Estimates, from a fitted model

Columns: ML-estimated room-temperature thermal conductivity [W/mK]; ML-estimated bulk modulus [gigapascals]; ML-estimated melting point [kelvin]; ML-estimated energy of formation [eV/atom]
Ba2WO4 = 6.6 121 1800 -2.76
Li0.33Ag0.67InSe2 = 0.83 42.2 1100 -0.63
Lu2.9Er0.1Al5O12 = 8.3 193 2300 -3.64
HgSb2Te4 = 0.65 34.6 730 -0.14
Ca4LuB3O10 = 2.57 105 1800 -3.29
CoCuSeO = 18.1 109 1300 -0.69
SeZn2Sb2 = 3.03 53 1100 -0.36
YBSe3 = 1.98 49.1 1300 -1.16
Cu4GeSe4 = 0.90 62 1000 -0.27
Zr0.7Y0.3O1.926 = 3.02 162 2600 -3.84
Al2GeS5 = 2.75 40.2 1200 -1.02
Ba4Ti3O10 = 1.73 113 1800 -3.38
Rb2Mn3S4 = 1.69 27.6 1400 -1.25
Sc0.6Pr1.4Si2O7 = 1.99 136 1800 -3.55
Rb2Fe3S4 [Ibam] = 2.06 28.1 1300 -0.94
B3Ca4ErTe10 = 0.81 28.1 1200 -0.91
Ba2Al2Sn2O9 [Pbcn] = 2.80 106 1900 -2.84
ZnSnPN = 6.0 97 1200 -0.19
bromine trichloride = 1.06 7.0 200 -0.15
K2Fe3Se4 = 1.92 25.4 1200 -0.79
Y4TiPd2O9F6 = 2.10 121 1600 -3.12
Cu3NbS3.92Se0.08 = 3.80 43.2 1400 -0.71
RbDy4LuZr4O16 = 1.68 156 2400 -3.75
LiHo3Ti2O9 = 2.17 146 2000 -3.54